# Properties predicted by machine learning for possibly hypothetical materials

VMoO5F in Pc; ML-r²SCAN; predicted bandgap 2.06 eV